Neither calculated nor measured, every value below is a machine-learned model's estimate of what the named method would find. Some random noise has been added.

We consider an overlayer of Ag(111) on rutile-type TiO2(110) with 0.25 ML of H at the buried interface (remark: not checked against measurements), for which the ML-r2SCAN meta-GGA relaxed work of separation is 0.3 J m⁻².
The ML-HSE06 hybrid DFT data give the E_b (neutral pair from neutral constituents, positive means attraction) for Mo(Si)-Li(Si) in Si (elemental silicon) as 2.00 eV.
Modelling an interstitial Cr atom at the boundary between Si(110) and a film of HfN (remark: an idealized interface) with ML-r2SCAN meta-GGA, one finds that the segregation energy per atom (most stable interface position minus a position inside the semiconductor) is -2.0 eV.
For a vacant site bordered by one Zn in substitutional positions in diamond cubic Si with an interstitial W atom attached, the sequential binding energy (energy with which the preformed neutral cluster holds one further neutral interstitial) at the ML-HSE06 hybrid DFT level of theory is 2.3 eV.
With ML-r2SCAN meta-GGA, the relaxed separation work (lower of the values for leaving the impurity on the film or on the substrate) for tetragonal zirconia-type ZrO2(101) covered first with F at a dose of 1.2e15 cm^-2 and then with Cd(0001) (remark: not checked against measurements) is 0.97 J m⁻².
For a single Bi4V defect in diamond cubic Si (Fd-3m) after capturing interstitial Ti, the sequential binding energy (energy with which the preformed neutral cluster holds one further neutral interstitial) at the ML-HSE06 hybrid DFT level of theory is about 0.26 eV.
